Formula, Space group, Method, Result
Mg2Al2Cd4Se2S7, P-3m1, ML-r2SCAN and r2SCAN+rVV10, electronic permittivity 5.2
Bi2ThO4Cl2, I4/mmm, ML-r2SCAN, electronic permittivity by r2SCAN 5.3